Surrogate-model predictions

Calculations on the +2 state of vacancy-mediated Te_O (V_O partner) in HfSiO4 (space group I41/amd) (zircon-type) with estimated r2SCAN yield a hopping barrier for long-range diffusion of 3.47 eV.
Calculations on the +3 state of interstitial Co in crystalline InGaZnO4, with Ga and Zn ordered in rows with ML-predicted r2SCAN yield a hopping barrier for long-range diffusion of 1.37 eV.
With ML-estimated r2SCAN, we obtain for S_int with charge +2 in SnO (space group P4/nmm) (tetragonal) a migration energy of 1.06 eV.
With ML-predicted HSE06, we obtain for vanadium hopping between interstitial positions in rutile SnO₂ (+2 charge state) a migration barrier of 1.01 eV.
With surrogate r2SCAN, we obtain for interstitial Pd atoms, q = 0 in Y3Al5O12 (garnet) a migration enthalpy of 0.53 eV.
With ML-predicted r2SCAN, we obtain for the +1 state of the interstitial Fe atom in Al2O3 (space group R-3c) (corundum) a migration energy of 2.63 eV.
With ML-predicted HSE06, we obtain for the -1 state of interstitially diffusing I in β-Ga2O3 a hopping barrier for long-range diffusion of 0.78 eV.
With estimated HSE06, we obtain for mobile interstitial Sb, q = +3 in AlAs (zinc-blende) a long-range migration barrier of 1.65 eV.
Calculations on vacancy-assisted Mo on Si sites (with V_Si), q = +2 in SiC (4H) with ML-predicted HSE06 yield a long-range migration barrier of 5.78 eV.
Calculations on Sn migration by the vacancy mechanism in Ge (space group Fd-3m) (diamond-cubic, on Ge's site, paired with a vacancy of Ge, charge +1) with surrogate r2SCAN yield a rate-limiting migration barrier of 1.19 eV.
With surrogate HSE06, we obtain for diffusing Ta interstitials in the +3 charge state in rutile TiO2 a migration enthalpy of 1.73 eV.
With ML-estimated r²SCAN, we obtain for interstitial vanadium diffusion in ZrSiO4 (space group I41/amd) (zircon-type, charge state +2) a migration barrier of 0.88 eV.